Surrogate-model predictions

interface between AgMg(110) and MoB(110) (α-MoB type) by ML-estimated r2SCAN+rVV10 (remark: this method has passed no lab check, and failed one on pairs that react) => work of separation W_sep 2.48 J/m^2
tetragonal Sn(100) with a hexagonal ZrTe(11-20) overlayer by ML-estimated r2SCAN+rVV10 => work of separation W_sep 1.25 J/m^2
cubic KBr(100) with an orthorhombic SrH₂(100) overlayer by ML-estimated r2SCAN+rVV10 => work of separation W_sep 0.25 J/m^2
tetragonal CuBSe₂(101) with a tetragonal NbRu(101) overlayer by ML-estimated r2SCAN+rVV10 (remark: this method failed a lab check: work of separation) => work of separation W_sep 2.58 J/m^2
cubic Ti₃AlC(110) with a cubic Ag(100) overlayer by ML-estimated r2SCAN+rVV10 => work of separation W_sep 3.16 J/m^2
orthorhombic Si₂N₂O(110) with a rhombohedral Ga₂O₃(01-12) overlayer by ML-estimated r2SCAN+rVV10 => work of separation W_sep 3.14 J/m^2
TiSi₂(021) (Cmcm) with a tetragonal Mo₃B₂(110) overlayer by ML-estimated r2SCAN+rVV10 => work of separation W_sep 4.33 J/m^2
cubic HoHg(110) with a tetragonal TiGa₃(001) overlayer by ML-estimated r2SCAN+rVV10 => work of separation W_sep 2.4 J/m^2
tetragonal TiGa₃(001) with an orthorhombic CoB(001) overlayer by ML-estimated r2SCAN+rVV10 => work of separation W_sep 3.88 J/m^2
tetragonal InGaAs₂(112) [zincblende (110)] with a hexagonal Hf₅Al₃N(10-10) overlayer by ML-estimated r2SCAN+rVV10 (remark: this method failed a lab check: work of separation) => work of separation W_sep 2.17 J/m^2
cubic GaN(100) with an orthorhombic CaTi₂O₄(001) overlayer by ML-estimated r2SCAN+rVV10 (remark: this method failed a lab check: work of separation) => work of separation W_sep 2.78 J/m^2
cubic GaSb(111)A with a rhombohedral Cs₂O(0001) overlayer by ML-estimated r2SCAN+rVV10 => work of separation W_sep 0.37 J/m^2
tetragonal InBi(102) with a hexagonal Re(0001) overlayer by ML-estimated r2SCAN+rVV10 => work of separation W_sep 2.28 J/m^2
hexagonal Hf₂S(10-12) with a hexagonal Os(10-10) overlayer by ML-estimated r2SCAN+rVV10 => work of separation W_sep 4.8 J/m^2
I4/mmm NbPd3(001) on Cmcm Hf3AlN(001) by ML-estimated r2SCAN+rVV10 => work of separation W_sep 4.32 J/m^2
tetragonal InGaP₂(100) [zincblende (110)] with a cubic Fe₃Si(100) overlayer by ML-estimated r2SCAN+rVV10 (remark: this method failed a lab check: work of separation) => work of separation W_sep 2.81 J/m^2
P-6m2 WN(10-10) on I4/mcm Mo2B(101) by ML-estimated r2SCAN+rVV10 => work of separation W_sep 3.23 J/m^2
interface between Al₃Sc(111) and LaScO₃(001) (orthorhombic perovskite type) by ML-estimated r2SCAN+rVV10 (remark: this method failed a lab check: a work of adhesion's change between two substrates) => work of separation W_sep 1.37 J/m^2
cubic BaSnO₃(100) with a hexagonal CdSe(10-10) overlayer by ML-estimated r2SCAN+rVV10 => work of separation W_sep 0.93 J/m^2
hexagonal Zr₂InN(10-10) with a hexagonal WC(10-10) overlayer by ML-estimated r2SCAN+rVV10 => work of separation W_sep 2.53 J/m^2
cubic YMg(110) with a tetragonal Pd₄Se(100) overlayer by ML-estimated r2SCAN+rVV10 => work of separation W_sep 4.1 J/m^2
hexagonal Pd₂Si(10-10) with a hexagonal Be(10-10) overlayer by ML-estimated r2SCAN+rVV10 => work of separation W_sep 3.79 J/m^2
orthorhombic Ca₂Si(011) with an orthorhombic Cu₂GeTe₃(010) overlayer by ML-estimated r2SCAN+rVV10 (remark: this method failed a lab check: work of separation) => work of separation W_sep 1.6 J/m^2
Fm-3m Ca(111) on Pm-3m TiIr3(100) by ML-estimated r2SCAN+rVV10 => work of separation W_sep 3.08 J/m^2